Compound  Space group  Method  ΔEf with SOC [eV/atom]
Ca2FeCo3Si4  P-4m2, no. 115  ML-DFT-r2SCAN  -0.4
KHgAgS2  P2/c, no. 13  ML-r²SCAN+rVV10  -0.6
Np2H2F3Cl  P3m1  ML-r²SCAN+rVV10  -2.7
Y4Au3V  Pmm2, no. 25  ML-DFT-r2SCAN  -0.7
BaSrAl2Te6  P21/m, no. 11  ML-r²SCAN+rVV10  -1.1
Bi6AgGa  R-3  ML-DFT-r2SCAN  0.1
La3AlVS7  P63, no. 173  ML-DFT-r2SCAN  -2.1
GaSnF4  I41md  ML-r²SCAN+U  -2.4